At the ML-DFT (r2SCAN) level, Ga₃Hf₃CaBrF₂₂ (P2₁, #4) shows an isotopically pure average lattice thermal conductivity at room temperature (r2SCAN, BTE) of 1.08 W m-1 K-1.
At the ML-r²SCAN+rVV10 level, Ni₇CoCe₈Rb₈S₂₄ (R32, #155) (for T = 300 K) shows an isotopically pure lattice thermal conductivity of 1.04 W m-1 K-1.
At the ML-r²SCAN+U level, Ga4CoNi2GeO11 (P-4m2) (at 300 K) shows an isotopically pure lattice thermal conductivity of 26.5 W m-1 K-1.
According to ML-DFT (r2SCAN), PbSm3Sn3NbS14 (P3121) (temperature: 300) has an isotopically pure average lattice thermal conductivity at room temperature (r2SCAN, BTE) of 0.63 W m-1 K-1.